Machine-learning estimates, not calculations

tetragonal Zr9S2 (001) with a tetragonal manganese aluminum (001) overlayer by ML-estimated r²SCAN+rVV10 -> work per unit area to separate the interface into two free surfaces 3.68 J/m²